compound	space group	system	theory	remark	result
Cd5 Cs4 Cu2 S8	No. 5	-	ML-DFT-r2SCAN	-	optical dielectric constant 4.55
barium orthosilicate	No. 227	Y dopant on a Ba site (Y_Ba), in the growth that favours it most	ML-r2SCAN with HSE06 band edges	further charges may be stable	formation energy ΔEf with the Fermi level at the center of the bandgap -0.15 eV
AlGaAs (Al content 37.5%)/InAlP (In content 75%) heterostructure grown on AlAs₀.₂₅P₀.₇₅(110)	-	-	ML-HSE06 + spin-orbit coupling	this method failed a lab check	VBO (first layer − the second layer) 0.29 eV
As4 Ga2 Mg1 Sn1	No. 121	-	ML-HSEsol	without LO-TO splitting	highest phonon wavenumber at q = 0 (without LO–TO splitting) 314 1/cm